Read every value below as a machine-learned estimate of what the stated method would give, not as a calculation or measurement. Some random noise has been added.

System: the complex formed when Ti at an interstitial site joins a vacant site bordered by three Be in substitutional positions in Ge; functional: ML-HSE06; trap binding energy (last interstitial only, all species neutral, positive if trapped): 2.4 eV.
As for Bi_N-O_i in beta-Si3N4, the E_bind (neutral pair from neutral constituents, > 0 is attractive) with ML-HSE06 comes out at 3.9 eV.
As for rock salt-type TiN(001) covered first with H at 12.9 atoms per nm² and then with La(111) (remark: not checked against measurements), the work of separation after relaxation with ML-r2SCAN comes out at 1.30 J/m^2.
When N at an interstitial site in the interfacial region of a-Y$_2$Zr$_2$O$_7$/Si$_3$Ge(001) (remark: an idealized interface; a learned potential made the glass) is treated with ML-r2SCAN, the segregation energy (dopant energy at the best interface site minus that inside the semiconductor) is -1.44 eV.
ML-HSE06 binding energy (neutral pair from neutral constituents, energy cost of separating the pair) for a defect pair of Cd replacing Ge and Ag replacing Ge in zinc-blende SiGe (F-43m, an ordered alloy): about 0.6 eV.
When a film of Ag(001) on anti-rutile-type Ti$_2$N(101) with C impurities at 4.1e14 cm⁻² at the interface (remark: this method has passed no lab check, and failed one on pairs that react) is treated with ML-r2SCAN+rVV10, the work of separation after relaxation is 2.2 J/m^2.
In the ML-HSE06 description of the Cr-Ba pair (Cr_W–Ba_W) in 2H-tungsten disulphide (P6_3/mmc), the binding energy (positive if they attract) (between neutral defects) is 0.6 eV.
With exchange and correlation described by ML-r2SCAN, the work of separation after relaxation for rock salt-type VN(001) covered first with a sheet density of 4.0e14 F atoms per cm² and then with Sn(100) (remark: not checked against measurements) is 0.3 J/m^2.
Within ML-HSE06, the total binding energy for a single Mg3InV defect in germanium (remark: all defects neutral) comes to 4.3 eV.
The entry for one P atom in place of a host Ge atom where La meets Ge(001) (remark: an idealized interface) records the ML-r2SCAN segregation energy (negative when the best interface site is more stable than a site inside the semiconductor) as -2.9 eV.
ML-HSE06 association energy (isolated defects minus complex) for neutral defects for C$_{Ce}$–B$_{i}$ in ceria (CeO$_2$): 4.3 eV.
For the Ni(111)-on-ZrO$_2$(001) (tetragonal zirconia type) interface carrying C at 7.7 atoms per nm² (remark: this method failed a lab check: a work of adhesion's change between two substrates), the ML-r2SCAN+rVV10 relaxed work of separation is 0.99 J/m^2.
Within ML-HSE06, the Eb (positive if bound) for neutral defects for a Mo_{Si}-Zn_{Si} pair in elemental silicon-I comes to about 0.5 eV.
Question: For one Cu atom in an interstitial position attached to a cluster of four Bi substituted next to a vacancy in Si, what is the trapping energy (energy released when the neutral cluster binds one more neutral interstitial) in ML-HSE06? Answer: 0.6 eV.
In the ML-HSE06 description of an O vacancy neighboring a Si atom occupying an O lattice site in cubic Y₂O₃, the binding energy (positive if they attract) (between neutral defects) is about 4.4 eV.
For the interface between W(110) and Ga$_2$O$_3$(100) (β-gallia type) containing 7.1e14 Mn atoms per square centimetre (remark: this method failed a lab check: a work of adhesion's change between two substrates), the ML-r2SCAN+rVV10 relaxed work of separation (impurity left on the energetically preferred surface) is 2.1 J/m^2.
In the case of the Cl interstitial where Hf meets Ge(110) (remark: an idealized interface), the dopant segregation energy (positive if the dopant prefers the semiconductor interior to every interface site) from ML-r2SCAN is -2.9 eV.
